Estimates for ideal, clean interfaces

With ML-r²SCAN+rVV10, we obtain for W2C(010) with a Ga(100) overlayer a work of separation of 3.45 J/m².
Calculations on Ta(110) with a TaTe2(20-1) overlayer with ML-r²SCAN+rVV10 yield a work of separation of 1.93 J/m².
Calculations on PrOI(001) with a TmIn3(100) overlayer with ML-r²SCAN+rVV10 (remark: this method failed a lab check: work of separation) yield a work of separation of 0.36 J/m².
With ML-r²SCAN+rVV10, we obtain for Ag(111) with a Mo3Ge(100) overlayer a work of separation of 2.49 J/m².
With ML-r²SCAN+rVV10, we obtain for TaB(111) with a Mo2N(100) overlayer a work of separation of 4.38 J/m².
Calculations on La2O2S(0001) with a Pb3O4(110) overlayer with ML-r²SCAN+rVV10 yield a work of separation of 0.6 J/m².
With ML-r²SCAN+rVV10, we obtain for orthorhombic SrZrO3(010) with a NbO(100) overlayer (remark: this method failed a lab check: work of separation) a work of separation of 3 J/m².
With ML-r²SCAN+rVV10, we obtain for P-62m TaN(10-10) on Fm-3m Pb(100) a work of separation of 2.1 J/m².